Calculated results with some random noise added

According to approximate HSE06, substitutional N on the O site and a vacancy on the O sublattice on neighbouring sites in rock-salt MgO has a thermodynamic +1/0 level above the valence band of 3.37 eV.
At the approximate HSE06 level, B occupying one Ga site in the first coordination shell of one Mn atom in place of a host Ga atom in wurtzite GaN shows a ε(+2/+1) − E_V of 0.45 eV.
At the approximate HSE06 level, the C_O-Y_Hf pair in Hf0.5Zr0.5O2 in hafnia's polar orthorhombic form, with Hf and Zr in alternate (001) planes (remark: the host may rearrange around C_O–Y_Hf(+3)) shows a thermodynamic charge transition level (+3/+1) from the valence band of 2.55 eV.
According to approximate HSE06, a vacancy on the O sublattice paired with N on the O sublattice at nearest-neighbour distance in polar orthorhombic HfO2 (remark: a level of N_O–v_O may be missing) has a position of the +3/+1 level above the VBM of 1.68 eV.
At the approximate HSE06 level, interstitial C beside N replacing a Si atom in c-Si shows a position of the +1/0 level above the VBM of 0.24 eV.
At the approximate HSE06 level, the Ga vacancy beside Mg at a Ga site in β-Ga2O3 (remark: Mg_Ga–v_Ga(+1) can rearrange into a lower defect; the host may rearrange around Mg_Ga–v_Ga(+1); Mg_Ga–v_Ga(-1) has rearranged away from the named sites; Mg_Ga–v_Ga can rearrange into a lower defect) shows a transition level above valence band (+1/-1) of 1.91 eV.
According to approximate HSE06, a complex of Al occupying one Zr site and the N-on-O substitution at nearest-neighbour separation in monoclinic ZrO2 (remark: Al_Zr–N_O(+6) has rearranged away from the named sites; Al_Zr–N_O(+6) may not be converged; Al_Zr–N_O(+4) has rearranged away from the named sites) has a thermodynamic +6/+4 level above the valence band of 0.61 eV.